Rough figures, taken from calculations and perturbed at random

approximate HSE06 run on Ga2O3 in C2/m, +2 state of Fe in interstitial configuration, β-phase, unpaired electrons: 4 finished: migration energy (along [0 1 0]) = 0.06 eV
approximate r2SCAN run on tetragonal SrTiO3, C substituting O and migrating via a O vacancy, q = 0 finished: migration barrier (in all three dimensions) = 1.5 eV
approximate HSE06 run on GeO2 in P42/mnm, migration of interstitial Ti, rutile, charge +4 (remark: In r2SCAN a form with the displaced host atom further from the guest, or the host further rearranged, lies up to 0.3 eV below the lowest compact form) finished: migration barrier (along [0 0 1]) = 0.78 eV
approximate HSE06 run on InP in F-43m, interstitial Au diffusion, zinc-blende, charge +1 finished: migration barrier (in all three dimensions) = 0.88 eV